Machine-learning estimates, not calculations

formula; method; remark; W_sep [J m-2]
Cmcm NiB(111) on Pm-3m ZrRu(110); ML-r2SCAN+rVV10; -; 4.13
YMg(100) deposited on TaAs(001); ML-r2SCAN+rVV10; -; 3.22
Ni(111) on top of Pd-terminated delafossite-structured PdCoO2(0001); ML-r2SCAN+rVV10; this method has passed no lab check, and failed one on pairs that react; 4.75
NiAl(110) on top of calcite-structured MgCO3(10−14); ML-r2SCAN+rVV10; this method failed a lab check: a work of adhesion's change between two substrates; 0.48
K2PdCl6(111) deposited on Mg2PN3(100); ML-r2SCAN+rVV10; -; 0.78
ScSi(010) deposited on ThNi2(10-11); ML-r2SCAN+rVV10; -; 2.44
MoSi2(101) deposited on PdP2O6(010); ML-r2SCAN+rVV10; this method failed a lab check: work of separation; 1.3
PtP2(110) deposited on CaZrO3(001); ML-r2SCAN+rVV10; -; 1.38
P63/mmc Ti2AlC(0001) on Pm-3m LuMg(100); ML-r2SCAN+rVV10; -; 2.85
ScPt(111) deposited on TiAl(001); ML-r2SCAN+rVV10; -; 3.71
P4/mmm FeNi(100) on P63/mmc Mg(0001); ML-r2SCAN+rVV10; -; 2.81
Ba(110) on top of In2O3(11−20) (corundum type); ML-r2SCAN+rVV10; this method failed a lab check: a work of adhesion's change between two substrates; 2.31
ZrW2(111) deposited on ZrIr3(111); ML-r2SCAN+rVV10; -; 5.86
P-3m1 Co2AlSi2(11-20) on Fm-3m Cu(111); ML-r2SCAN+rVV10; -; 3.26
R-3m KLaO2(0001) on Pmc21 AlGaN2(110) [wurtzite (10-10)]; ML-r2SCAN+rVV10; -; 0.54
MgSe(100) deposited on SrMoO4(001); ML-r2SCAN+rVV10; -; 0.99
Cu2SnTe3(010) deposited on NiSi2(110); ML-r2SCAN+rVV10; -; 0.86
Zr(0001) on top of rock salt-structured SrO(001); ML-r2SCAN+rVV10; this method failed a lab check: a work of adhesion's change between two substrates; 1.43
Ta(110) on top of berlinite-structured AlPO4(10−12); ML-r2SCAN+rVV10; this method failed a lab check: a work of adhesion's change between two substrates; 1.76
Nb4O5(100) deposited on LaBi(100); ML-r2SCAN+rVV10; -; 1.75
LuMg(100) deposited on Cs2Se3(010); ML-r2SCAN+rVV10; this method failed a lab check: work of separation; 2.36
NbPd3(001) deposited on NiSi2(111); ML-r2SCAN+rVV10; -; 3.57
TiAl(110) deposited on Pd3Sn(110); ML-r2SCAN+rVV10; -; 3.62
I4/mmm Dy2O2Te(103) on Fd-3m Si(110); ML-r2SCAN+rVV10; -; 1.47